Estimated by a model fitted to DFT

Task: estimate the ML-predicted HSE06 result for W_{Hf}-O_{i} in HfO2 (Pca2_1) (remark: shallow levels aren't counted).
Answer: (0/-) CTL below the CBM 2.64 eV

Q: What does estimated HSE06 give for Li_{Si}-Li_{Si} in β-Si3N4?
A: The Eb (Li_{Si}^0 + Li_{Si}^0 ⇌ (Li_{Si}–Li_{Si})^0, positive if bound) is 1.97 eV.

Q: What does ML-HSE06 give for Ag_{Zr}-Be_{Zr} in monoclinic ZrO2?
A: The Eb (Fermi level at the conduction band minimum, positive if bound) is -0.54 eV.

Q: What does ML-HSE06 give for Fe_{Al}-Mg_{La} in rhombohedral LaAlO3 (remark: shallow levels aren't counted)?
A: The (2+/+) CTL above the VBM is 0.22 eV.

Task: estimate the estimated HSE06 result for S on Ge's site next to vanadium (V, which isn't a vacancy) on Si's site in zinc-blende SiGe (F-43m) (an ordered alloy) (remark: shallow levels aren't counted).
Answer: (+/0) CTL above the VBM 0.87 eV

Task: estimate the surrogate HSE06 result for Ca_{Al}-In_{Al} in wurtzite AlN (P6_3mc).
Answer: Eb (Ca_{Al}^- + In_{Al}^0 ⇌ (Ca_{Al}–In_{Al})^-, positive if bound) -0.1 eV

Q: What does ML-estimated HSE06 give for Zn_{Al}-Co_{i} in alpha-Al2O3 (R-3c)?
A: The Eb (neutral defects, positive if bound) is 6.45 eV.

Q: What does ML-predicted HSE06 give for B_{Sc}-Ni_{Sc} in C-type Sc2O3 (remark: shallow levels aren't counted)?
A: The (-/2-) CTL above the VBM is 4.79 eV.

Q: What does estimated HSE06 give for V_{Zr}-Li_{i} in HfZrO4 (Pc) (ordered alloy phase)?
A: The Eb (neutral defects, positive if bound) is 5.66 eV.

Task: estimate the ML-predicted HSE06 result for K_{Si}-P_{O} in quartz (SiO2) (P3_221) (remark: shallow levels aren't counted).
Answer: (0/-) CTL above the VBM 3.39 eV

Task: estimate the ML-predicted HSE06 result for Ta diffusing interstitially in wurtzite GaN (q = 0).
Answer: migration barrier 1.34 eV

Q: What does ML-predicted r2SCAN give for Ar diffusing interstitially in zinc blende GaSb (q = 0)?
A: The migration barrier is 0.98 eV.

Q: What does ML-HSE06 give for Si_{Be}-V_{Be} in wurtzite BeO (remark: shallow levels aren't counted)?
A: The (+/0) CTL above the VBM is 1.27 eV.

Q: What does ML-HSE06 give for C on Ti's site next to Nb on Ti's site in anatase TiO2 (I41/amd) (remark: shallow levels aren't counted)?
A: The (2+/+) CTL above the VBM is 0.66 eV.

Task: estimate the ML-predicted HSE06 result for V_{O}-Li_{i} in α-quartz GeO2.
Answer: Eb (V_{O}^0 + Li_{i}^- ⇌ (V_{O}–Li_{i})^-, positive if bound) 0.56 eV

Task: estimate the surrogate HSE06 result for Ti on In's site next to a vacancy of In in zinc-blende InP (F-43m).
Answer: Eb (Ti_{In}^+ + V_{In}^2- ⇌ (Ti_{In}–V_{In})^-, positive if bound) 0.81 eV

Task: estimate the ML-estimated HSE06 result for Cl_{C}-Ti_{C} in cubic diamond (C).
Answer: Eb (neutral defects, positive if bound) 2.17 eV

Task: estimate the surrogate HSE06 result for Cl_{S}-Ni_{i} in cubic ZnS (remark: shallow levels aren't counted).
Answer: (2+/+) CTL above the VBM 0.85 eV

Task: estimate the estimated HSE06 result for Cu_{Si}-F_{i} in diamond cubic Si.
Answer: Eb (Cu_{Si}^2- + F_{i}^+ ⇌ (Cu_{Si}–F_{i})^-, positive if bound) 1.5 eV

Q: What does ML-estimated HSE06 give for O on C's site next to Zn on C's site in 4H-SiC (P63mc)?
A: The Eb (O_{C}^0 + Zn_{C}^2- ⇌ (O_{C}–Zn_{C})^2-, positive if bound) is 1.16 eV.

Q: What does ML-HSE06 give for B on N's site next to Cu on B's site in h-BN (P63/mmc) (remark: shallow levels aren't counted)?
A: The (2+/+) CTL above the VBM is 0.73 eV.

Task: estimate the ML-estimated HSE06 result for Cd_{Si}-Y_{Hf} in zircon-type HfSiO4.
Answer: Eb (neutral defects, positive if bound) 0.78 eV

Task: estimate the ML-estimated HSE06 result for Al_{In}-V_{In} in InGaZnO4 (P2/m) (ordered alloy phase).
Answer: Eb (Al_{In}^+ + V_{In}^0 ⇌ (Al_{In}–V_{In})^+, positive if bound) 0.84 eV

Q: What does ML-estimated HSE06 give for B_{Ga}-C_{Ga} in cubic GaAs (remark: shallow levels aren't counted)?
A: The (0/-) CTL above the VBM is 1.26 eV.

Q: What does ML-predicted HSE06 give for Mg on Zn's site next to interstitial C in wurtzite ZnO (P63mc) (remark: shallow levels aren't counted)?
A: The (2+/+) CTL above the VBM is 1.07 eV.

Task: estimate the ML-estimated HSE06 result for Zn_{In}-K_{i} in bixbyite In2O3.
Answer: Eb (Fermi level at the host's own trapped hole's level, positive if bound) -0.07 eV

Task: estimate the surrogate r2SCAN result for Pd diffusing interstitially in bulk 2H-WSe2 (q = 0).
Answer: migration barrier 1.08 eV

Q: What does ML-HSE06 give for In_{Ge}-C_{i} in diamond-cubic Ge (Fd-3m)?
A: The Eb (neutral defects, positive if bound) is 0.93 eV.

Q: What does ML-predicted HSE06 give for C_{La}-Y_{La} in A-La2O3 (remark: shallow levels aren't counted)?
A: The (3+/2+) CTL above the VBM is 0.51 eV.

Q: What does ML-predicted HSE06 give for a vacancy of Ga next to interstitial O in β-Ga2O3 (C2/m)?
A: The Eb (V_{Ga}^3- + O_{i}^0 ⇌ (V_{Ga}–O_{i})^3-, positive if bound) is 0.78 eV.

Task: estimate the surrogate HSE06 result for Ga_{Zn}-I_{Se} in sphalerite ZnSe.
Answer: Eb (neutral defects, positive if bound) 0.76 eV

Task: estimate the estimated HSE06 result for V_{N}-Cu_{i} in Si2N2O (Cmc2_1) (remark: shallow levels aren't counted).
Answer: (2+/+) CTL above the VBM 1.57 eV